ML-r²SCAN gives a MoNi<sub>3</sub>/AlGaN<sub>2</sub> (0001) Schottky contact an interfacial energy σ of 2.10 J m-2.